Cs₂AuPb(001) slab (P4₂/m, #84)
functional: ML-r2SCAN
ionization energy: 1.76 eV